bcc Ta, dilute solid solution of ruthenium | ML-r²SCAN | heat of solution from its element -1.34 eV